Estimated by a model fitted to DFT

monoclinic HfO2, Lu substituting for Hf next to Li on the Hf sublattice
functional: ML-HSE06
remark: shallow levels aren't counted
+2/+1 charge-state transition energy above the VBM: 0.18 eV